# Estimates from a network trained on simulations for real and hypothetical materials (not first-principles results)

ML-r2SCAN gives TeSn2P (Pm, no. 6) an optical reflectivity R at 450 nm of 64 %.

ML-r2SCAN predicts that Ca2AgZn (Pmm2, no. 25) has an optical reflectivity R at 450 nm of 65 %.

ML-r2SCAN gives NbWS4 (Pmmn, no. 59) an optical reflectivity R at 450 nm of 36 %.

ML-r2SCAN predicts that CaPtPd5P2 (P4/mmm, no. 123) has an optical reflectivity R at 450 nm of 53 %.